Formula & Space group & Functional & Electron effective mass m* [m_0] \\
\hline
ZrHP2O7·7H2O & P-1 & ML-r²SCAN+U+rVV10 & 17.8 \\
H$_{14}$C$_{17}$SN$_{6}$O$_{6}$ & P3m1, No. 156 & ML-r²SCAN+rVV10 & 7.2 \\
Ag3 N1 O3 Se1 & P2$_{1}$3, No. 198 & ML-r2SCAN & 0.51 \\
Al2 Na2 O3 & C2/m, No. 12 & ML-r2SCAN & 0.66 \\
Rb2I3O8(IO3) & P63 & ML-r2SCAN & 1.58 \\
Li1 N4 S4 Tl1 & P$\bar{4}$3m, No. 215 & ML-r2SCAN & 1.25 \\
Sr3Ga3N5 & C2/c & ML-r2SCAN & 0.249 \\
Al1 In1 Ra1 Te4 & P4/nbm, No. 125 & ML-r²SCAN+rVV10 & 0.28 \\
Fe1 Li3 O12 V4 & P1, No. 1 & ML-r²SCAN+U & 9.6 \\
H3 K1 Si1 & P2/c, No. 13 & ML-r2SCAN & 0.59 \\
C$_{13}$H$_{9}$BBr$_{3}$As & P$\bar{1}$, No. 2 & ML-r²SCAN+rVV10 & 4.0 \\
C7H6AuN5 & P21/c & ML-r²SCAN+rVV10 & 3.0 \\
F5 K1 Pd1 & Imma, No. 74 & ML-r2SCAN & 1.80 \\
C7H6In2S3 & P21/c & ML-r²SCAN+rVV10 & 1.72 \\
Ca9 Mn1 Nb6 O36 V6 & P$\bar{1}$, No. 2 & ML-r²SCAN+U & 1.96 \\
Br20 F4 Fr1 Hf4 Tl7 & Cmm2, No. 35 & ML-r²SCAN+rVV10 & 2.41 \\
Br7 Tc1 Tl3 & Cm, No. 8 & ML-r²SCAN+rVV10 & 5.2 \\
Cd1 Ga1 P1 S1 & R3m, No. 160 & ML-r²SCAN+rVV10 & 0.138 \\
Na2 O4 P1 & P$\bar{1}$, No. 2 & ML-r2SCAN & 6.9 \\
C$_{20}$H$_{15}$BrO$_{3}$S & P2$_{1}$, No. 4 & ML-r²SCAN+rVV10 & 8.0 \\
C$_{10}$H$_{6}$Br$_{3}$NO$_{2}$S & P$\bar{1}$, No. 2 & ML-r²SCAN+rVV10 & 6.2 \\
Bi24 O41 Sb2 & P222, No. 16 & ML-r2SCAN & 0.54 \\
C$_{15}$H$_{13}$MnN$_{2}$O$_{4}$ & P$\bar{1}$, No. 2 & ML-r²SCAN+rVV10 & 8.3 \\
Ba1 Bi2 La1 S6 & P2$_{1}$/c, No. 14 & ML-r²SCAN+rVV10 & 0.60 \\